Source of all values: a machine-learned model estimating the named method's output, not calculations or measurements. Some random noise has been added.

ML-HSE06 | Fe on Si's site next to interstitial Al in zinc-blende SiGe (F-43m, an ordered alloy) | binding energy (positive if bound) for neutral pair from neutral constituents | about 2.51 eV
For a system consisting of the (Cr_Si + Hf_Si) complex in diamond cubic Si, the ML-HSE06 complex binding energy for neutral defects (positive if bound) is 2.2 eV.
In ML-HSE06, the association energy (> 0 is attractive) for neutral pair from neutral constituents associated with the Zr_Si-Zr_Si complex in Si-I is about 2.2 eV.
For reference, the ML-HSE06 E_b (> 0 is attractive) for neutral pair from neutral constituents for vanadium at the Si position neighboring Br at the Si position in zincblende SiGe (alloy with ordered site occupancy) is 0.82 eV.
Density functional theory with ML-HSE06 puts the sequential binding energy (energy with which the preformed neutral cluster holds one further neutral interstitial) for the ruthenium interstitial added to a vacant site bordered by one N in substitutional positions in diamond-cubic Ge (No. 227) at about 3.9 eV.
With exchange and correlation described by ML-HSE06, the sequential binding energy (energy with which the preformed neutral cluster holds one further neutral interstitial) for diamond cubic Si (Fd-3m) containing scandium at an interstitial site attached to a dopant-vacancy complex of composition Se4V is 1.2 eV.
For the binding energy of the complex (positive means attraction) for neutral pair from neutral constituents for H on Si's site next to interstitial Co in diamond cubic Si (Fd-3m), the ML-HSE06 value is 3.2 eV.
Result for a nearest-neighbor C(Ge)–La(Si) pair in zinc-blende Si0.5Ge0.5 (an ordered alloy), ML-HSE06 level, binding energy (positive if they attract) (between neutral defects): 1.12 eV.
ML-HSE06 predicts the interstitial trapping energy (energy before capture minus energy after, neutral charge states throughout) for sulfur at an interstitial site bound to a complex of one vacancy and one Ga on adjoining lattice sites in elemental silicon-I to be 5.82 eV.
The short answer is that the ML-HSE06 trapping energy (energy released when the neutral cluster binds one more neutral interstitial) for one ruthenium atom in an interstitial position added to a vacant site bordered by one Te in substitutional positions in diamond-cubic germanium is 3.3 eV.
Within ML-HSE06, the binding energy Eb (neutral defects, energy cost of separating the pair) for the Sc_i–In_Si center in Si comes to about 1.89 eV.
Within the ML-HSE06 approximation, the E_bind (positive = bound) for neutral defects for the tungsten–aluminum complex (Wᵢ–Alᵢ) in zinc-blende Si₀.₅Ge₀.₅ (F4̄3m, long-range-ordered alloy) takes the value about 0.9 eV.
Using ML-HSE06, we find that the binding energy (positive if they attract) (between neutral defects) for Cr on Ge's site next to interstitial Au in diamond-cubic Ge (Fd-3m) is 1.2 eV.
Note on the Co_Si-Mg_Ge associate in zinc-blende Si0.5Ge0.5 (F-43m, atomically ordered alloy): pair binding energy for neutral defects (> 0 is attractive) with ML-HSE06 is about 1.20 eV.
The ML-HSE06 data give the interstitial trapping energy (energy before capture minus energy after, neutral charge states throughout) for a vacancy decorated with three Al on adjacent substitutional sites in α-Ge with one tantalum atom in an interstitial position attached as 2.7 eV.
